Rough figures, taken from calculations and perturbed at random

Nb on the Hf site next to a Sc_Hf substitution in monoclinic HfO2 [P21/c] was studied in approximate HSE06, where its binding energy (positive if they attract) (Fermi level at the conduction band's bottom) equals -0.28 eV.
Within approximate hybrid DFT (HSE06), substitutional Au adjacent to an interstitial vanadium atom in Si is found to have a binding energy (positive if they attract) (Au_Si(0) + vanadium_i(+2) → Au_Si–vanadium_i(+2)) of 1 eV.